Estimated by a model fitted to DFT

Os(0001) on TiO2(101) [P4_2/mnm] by ML-r2SCAN+rVV10 (remark: this method failed a lab check: work of separation) -> ideal work of separation (W_sep) 1.96 J m-2
Ta2B(001) on NdScO3(101) by ML-r2SCAN+rVV10 (remark: this method failed a lab check: work of separation) -> ideal work of separation (W_sep) 2.25 J m-2
Pt(001)/MoSi-terminated Mo3Si(001) interface by ML-r2SCAN+rVV10 (remark: this method has passed no lab check, and failed one on pairs that react) -> separation work 4.91 J m-2
MoN(11-20) on SnWO4(010) by ML-r2SCAN+rVV10 (remark: this method failed a lab check: work of separation) -> ideal work of separation (W_sep) 1.29 J m-2
LiPb(01-12) on NaF(100) by ML-r2SCAN+rVV10 (remark: this method failed a lab check: work of separation) -> ideal work of separation (W_sep) 0.39 J m-2
YbSi2(10-11) on Co2FeAl(110) by ML-r2SCAN+rVV10 -> ideal work of separation (W_sep) 3.14 J m-2
RbNdSe2(0001) on WS2(0001) by ML-r2SCAN+rVV10 -> ideal work of separation (W_sep) 0.29 J m-2
NbSi2(0001) on PtCoO2(0001) by ML-r2SCAN+rVV10 -> ideal work of separation (W_sep) 6.56 J m-2
Nb3Pt(111) on ThNi2(0001) by ML-r2SCAN+rVV10 -> ideal work of separation (W_sep) 5.04 J m-2
TaN(10-10) [P-6m2] on Fe(110) by ML-r2SCAN+rVV10 -> ideal work of separation (W_sep) 3.34 J m-2
P-6m2 NbN(10-11) on F-43m AlSb(111)A by ML-r2SCAN+rVV10 (remark: this method failed a lab check: work of separation) -> ideal work of separation (W_sep) 2.26 J m-2
TbAs(100) on Fe3Si(110) by ML-r2SCAN+rVV10 -> ideal work of separation (W_sep) 2.17 J m-2